Machine-learning estimates, not calculations

formula  space group  case  theory  migration barrier [eV]
wurtzite OZn  -  Mn_i diffusion, neutral  estimated HSE06 hybrid DFT  0.57
Ga2O3  C2/m  Sb migration by the vacancy mechanism, β-phase, on Ga's site, paired with a vacancy of Ga, charge -1  estimated r2SCAN meta-GGA  3.07
diamond-cubic C  -  Mg_i diffusion, neutral  ML-r2SCAN meta-GGA  2.36
CdTe  F-43m  Ca migration by the interstitial mechanism, zinc-blende, charge +2  ML-r2SCAN meta-GGA  0.94
diamond-cubic Si  -  Ag_i diffusion, +2 charge state  ML-estimated HSE06 hybrid DFT  0.56
wurtzite AlN  -  Mo_i diffusion, +1 charge state  ML-r2SCAN meta-GGA  2.03
tetragonal OSn  -  Cr_i diffusion, neutral  estimated r2SCAN meta-GGA  0.91
LiTaO3  R3c  Te migration by the vacancy mechanism, rhombohedral, on O's site, paired with a vacancy of O, charge +2  estimated r2SCAN meta-GGA  2.77
ZnS  F-43m  Li migration by the interstitial mechanism, zinc-blende, charge +1  ML-predicted HSE06 hybrid DFT  0.57
La2O3  P-3m1  As migration by the interstitial mechanism, hexagonal, charge +5  estimated r2SCAN meta-GGA  1.97
rutile GeO2  -  interstitial vanadium diffusion, neutral  surrogate r2SCAN meta-GGA  1.01
4H-CSi  -  vacancy-assisted diffusion of substitutional Cl on Si sites, +2 charge state  ML-estimated r2SCAN meta-GGA  6.14
rhombohedral FOY  -  Ti_i diffusion, +2 charge state  ML-estimated HSE06 hybrid DFT  1.74
monoclinic HfO2  -  vacancy-assisted diffusion of substitutional N on O sites, -1 charge state  ML-r2SCAN meta-GGA  2.98
wurtzite GaN  -  vacancy-assisted diffusion of substitutional Se on N sites, +2 charge state  ML-r2SCAN meta-GGA  4.26
zinc-blende GaSb  -  La_i diffusion, +1 charge state  ML-estimated HSE06 hybrid DFT  1.32